Machine-learning estimates, not calculations

At the estimated r2SCAN+rVV10 level, Fdd2 Sr3As4 (010) covered by Fd-3m NdPt2 (100) (remark: this method failed a lab check: work of separation) shows an ideal work of separation (W_sep) of 1.9 J/m².

At the estimated r2SCAN+rVV10 level, P4/nmm SrHCl (001) covered by Pm-3m TbMg (100) (remark: this method failed a lab check: work of separation) shows an ideal work of separation (W_sep) of 0.5 J/m².

At the estimated r2SCAN+rVV10 level, Fd-3m Ti2C(100) on I-42d AgAlSe2(101) (remark: this method failed a lab check: work of separation) shows an ideal work of separation (W_sep) of 2 J/m².

According to estimated r2SCAN+rVV10, Pm-3m PbTiO3 (100) covered by Imma Zn2SnO4 (001) [spinel (100)] has an ideal work of separation (W_sep) of 1.6 J/m².

According to estimated r2SCAN+rVV10, Pmmm KAuO2 (001) covered by C2/m TaSb2 (10-1) (remark: this method failed a lab check: work of separation) has an ideal work of separation (W_sep) of 0.4 J/m².

According to estimated r2SCAN+rVV10, Pb(001) on Ta-ended TaN(10−12) (tungsten carbide structure) (remark: this method has passed no lab check, and failed one on pairs that react) has a separation work of 2.3 J/m².

According to estimated r2SCAN+rVV10, C2/m Pt3Si (110) covered by P6_422 TaSi2 (0001) has an ideal work of separation (W_sep) of 4 J/m².

According to estimated r2SCAN+rVV10, F-43m GaSb (100) covered by P6_3/mmc V2AlC (0001) (remark: this method failed a lab check: work of separation) has an ideal work of separation (W_sep) of 3 J/m².